To the reader: each result here is what a machine-learned model estimates the named functional would give, not a calculation or measurement. Some random noise has been added.

For a system consisting of tin at a site normally held by Ge at an interface site in the Zr2Si/Ge(001) stack (remark: an idealized interface), the estimated r2SCAN interfacial dopant segregation energy is -0.5 eV.
The estimated r2SCAN value of the dopant segregation energy (best interface site relative to the semiconductor interior, negative if the interface is preferred) for the carbon interstitial at the boundary between SiGe(001) and a film of Nb5Si3 (remark: an idealized interface) is about -2.72 eV.
Property: bulk-to-interface transfer energy (dopant energy at the best interface site minus that in the semiconductor); system: a single nitrogen atom replacing Ge at the buried interface of Lu3Si5-covered Ge(111) (remark: an idealized interface); estimated r2SCAN value: about -3.85 eV.
We consider one hydrogen atom in an interstitial position at the interface that Ge(001) forms with TaMoN (remark: an idealized interface), for which the estimated r2SCAN interfacial segregation energy is about -1.6 eV.
The entry for a single fluorine interstitial at the interface between Lu (hcp) and Si(001) (remark: an idealized interface) records the estimated r2SCAN segregation energy (negative when the best interface site is more stable than a site inside the semiconductor) as -2.8 eV.
The estimated r2SCAN number for the segregation energy (dopant energy at the best interface site minus that inside the semiconductor) of a single palladium interstitial at the TaYO4/Si(001) interface (remark: an idealized interface; a learned potential made the glass) is -0.8 eV.
What does estimated r2SCAN give for the dopant segregation energy (best interface site relative to the semiconductor interior, negative if the interface is preferred) of an interstitial hydrogen atom at an interface site in the Pb/SiGe(110) stack (remark: an idealized interface)? about -1.3 eV.
Note on one gallium atom in place of a host Ge atom where Sr5Ge3 meets Ge(110) (remark: an idealized interface): segregation energy (final minus initial energy as the dopant leaves the semiconductor interior for the best interface site) with estimated r2SCAN is -0.5 eV.
Turning to interstitial sulfur at the Si(110) face beneath a layer of ZrMo2 (remark: an idealized interface), the estimated r2SCAN interface segregation energy amounts to -2.65 eV.
Going by estimated r2SCAN, the solute segregation energy (energy with the dopant at its preferred interface site less that with it in the semiconductor) for the Mg/Si(001) heterointerface hosting the Au_i defect (remark: an idealized interface) should be -2.65 eV.
The estimated r2SCAN number for the interface segregation energy (lowest-energy interface site minus semiconductor bulk site) of selenium at a site normally held by Si where ZrSi2 (C49) meets SiGe(001) (remark: an idealized interface) is -2.39 eV.
